compound, symmetry, system, method, remark, result
"K0.5Ag0.5NbO3/AgSbO3 heterostructure, coherently strained to (001)-oriented KTaO3", -, -, an ML model of a dielectric-dependent hybrid + spin-orbit coupling, this method failed a lab check, Ec(AgSbO3) - Ec(K0.5Ag0.5NbO3) -1.5 eV
rubidium antimonide (Rb3Sb), "P63/mmc, hexagonal", Sr_Rb, ML-hybrid DFT (HSE06), further charges may be stable, ε(1+/0) − Ev 0.6 eV
ZrTiGeO5, "P1, triclinic", -, ML-DFT (r2SCAN), -, E_f -2.9 eV/atom
La2CaGeO6, "R-3, rhombohedral", -, ML-hybrid DFT (HSE06), -, ε(0) 28
"BaTiO3/Ba0.5Ca0.5TiO3 heterostructure, coherently strained to (001)-oriented K0.5Na0.5Ta0.25Nb0.75O3", -, -, an ML model of a dielectric-dependent hybrid + spin-orbit coupling, this method failed a lab check, Ec(Ba0.5Ca0.5TiO3) - Ec(BaTiO3) 0.1 eV
Co2Ni5Ir, "Immm, orthorhombic", -, ML-DFT (r2SCAN), without LO-TO splitting, highest-frequency Γ mode without LO–TO splitting 291 1/cm
AgIrS2, "P2/c, monoclinic", -, ML-DFT (r2SCAN), -, electron effective mass 0.3 m₀
Th2AlC, "P63/mmc, hexagonal", "Al_C + C_Al antisite pair, charge: 0", ML-DFT (r2SCAN), -, formation energy of a close antisite pair 1.8 eV
In0.125Al0.875N/Al0.375Ga0.625N on GaN(10−10), -, -, ML-HSE06 + spin-orbit coupling, this method failed a lab check, Ec(Al0.375Ga0.625N) - Ec(In0.125Al0.875N) -0.2 eV
film of hexagonal PtSn(10-10) on cubic GaSb(100), -, -, ML-r2SCAN+rVV10, this method failed a lab check, work of separation W_sep 1.4 J/m²
VNi3, "Pm-3m, cubic", (110) surface, ML-DFT (PBEsol), -, work function φ 4.6 eV
ordered Hf0.75Ti0.25O2, "P-1, triclinic", F_O, "an ML model of the study of a defect (r2SCAN, against HSE06's band edges)", further charges may be stable, "defect formation energy E_f (EF at midgap, most favorable chemical potentials) -1.1 eV"
Sr18LaAl7Zn5Cu14, P21/m, -, ML-DFT (r2SCAN), -, rigidity modulus 16 GPa
a-InGeSbTe (atomic ratio In:Ge:Sb:Te = 28:17:19:36), -, -, ML-r2SCAN+rVV10, a learned potential made the glass, material density 5.9 g/cc
a-In15.6La13.4Zr9.2O61.8, -, -, ML-DFT (r2SCAN), a learned potential made the glass, static relative permittivity εr 21
silver bismuth sulfide (AgBiS2), "C2/c, monoclinic", -, ML-hybrid DFT (HSE06), -, predicted E_gap 1.6 eV
a-Hf20.5Lu11.8Al3.6O64.1, -, -, ML-r2SCAN with HSE06's shift, a learned potential made the glass; this method failed a lab check, predicted Tauc gap 5.5 eV
Al0.9Hf0.1O1.55/WSe2 monolayer gate stack, -, -, ML-r2SCAN with hybrid band edges, a learned potential made the glass; this method failed a lab check, conduction-band offset ΔEc (barrier for electrons) 1.4 eV
"a-Si–B–Al–P–O–N (15.5 at.% Si, 13.5 at.% B, 7.3 at.% Al, 2.3 at.% P, 47.8 at.% O and 13.5 at.% N)", -, -, ML-r2SCAN+rVV10, a learned potential made the glass, material density 2.3 g/cc
Lu3ScSe6, "R3, rhombohedral", Al_Lu, "an ML model of the study of a defect (r2SCAN, against HSE06's band edges)", further charges may be stable, "defect formation energy E_f (EF at midgap, most favorable chemical potentials) 0.5 eV"
BeNi3Ti2, P6222, -, ML-DFT (PBEsol), -, ρ(300 K) 62 uOhm cm
amorphous Al75Lu11Ge8Si6 oxide, -, -, ML-r2SCAN with HSE06's shift, a learned potential made the glass; this method failed a lab check, predicted Tauc gap 5.3 eV
BaSrZrS4, I4mm, -, ML-r2SCAN+rVV10, -, electron effective mass 0.3 m₀
Sc6Co2Al, "Immm, orthorhombic", "Al_Co + Co_Al antisite pair, charge: 0", ML-DFT (r2SCAN), -, formation energy of a close antisite pair 0.9 eV
lithium thioindate (LiInS2), "Pna21, orthorhombic", Al_i, "an ML model of the study of a defect (r2SCAN, against HSE06's band edges)", further charges may be stable, "defect formation energy E_f (EF at midgap, most favorable chemical potentials) 1.9 eV"
SrLa2Al2O7, "P42/mnm, tetragonal", -, ML-DFT (r2SCAN), without LO-TO splitting, highest-frequency Γ mode without LO–TO splitting 768 1/cm
GaSi2, Cmmm, (131) surface, ML-DFT (r2SCAN), -, work function φ 4.6 eV
Hf2Ga on AlAs(110), -, -, ML-r2SCAN with HSE06 band edges, this method failed a lab check, barrier height ΦBn 0.6 eV
a-Mg37.5Sr12.5O50, -, -, ML-DFT (r2SCAN), a learned potential made the glass, formation energy E_f -2.7 eV/atom
Sr2Bi2Ti2SF2, "I4/mmm, tetragonal", "V_F⁰, fluorine-rich environment", ML-DFT (r2SCAN), -, formation enthalpy 6.3 eV
Sr5PtAg4, "P4/mmm, tetragonal", -, ML-DFT (r2SCAN), -, compression modulus 35 GPa
amorphous Ta45La33Si22 oxynitride with 26% N, -, -, an ML model of a learned potential, -, mass density ρm 6.1 g/cc